Estimated by a model fitted to DFT

rhombohedral Pt3Te4(0001) deposited on cubic Cs2TeCl6(110)
functional: ML-predicted r2SCAN+rVV10
remark: this method failed a lab check: work of separation
separation work: 0.18 J/m2

Fe(110) on Ti2N(110) (anti-rutile structure)
functional: ML-predicted r2SCAN+rVV10
remark: this method has passed no lab check, and failed one on pairs that react
ideal work of separation (W_sep): 3.93 J/m2

cubic HfIr3(111) deposited on tetragonal PbClF(001)
functional: ML-predicted r2SCAN+rVV10
remark: this method failed a lab check: work of separation
separation work: 1.04 J/m2

Ta-terminated TaB2(0001)–Zr(0001) interface
functional: ML-predicted r2SCAN+rVV10
remark: this method has passed no lab check, and failed one on pairs that react
ideal work of separation (W_sep): 4.78 J/m2

orthorhombic Cu2SnTe3(101) deposited on rhombohedral CaUO4(01-12)
functional: ML-predicted r2SCAN+rVV10
remark: this method failed a lab check: work of separation
separation work: 0.73 J/m2

tetragonal AgGaTe2(101) deposited on orthorhombic Ba2ZnAs2(010)
functional: ML-predicted r2SCAN+rVV10
separation work: 0.74 J/m2

orthorhombic TiSi(210) deposited on tetragonal TaAs(001)
functional: ML-predicted r2SCAN+rVV10
separation work: 4.08 J/m2

Fd-3m C(110) on P-3m1 Li2CeP2(0001)
functional: ML-predicted r2SCAN+rVV10
separation work: 1.02 J/m2

orthorhombic V3B4(001) deposited on cubic GaN(100)
functional: ML-predicted r2SCAN+rVV10
remark: this method failed a lab check: work of separation
separation work: 4.72 J/m2

Fd-3m TiW(110) [bcc (110)] on Fd-3m LaMg2(100)
functional: ML-predicted r2SCAN+rVV10
separation work: 2.45 J/m2

trigonal Ag2F(10-10) deposited on orthorhombic Zn2SnO4(001) [spinel (100)]
functional: ML-predicted r2SCAN+rVV10
remark: this method failed a lab check: work of separation
separation work: 1.85 J/m2

tetragonal Cr5B3(101) deposited on cubic Ni(110)
functional: ML-predicted r2SCAN+rVV10
separation work: 4.97 J/m2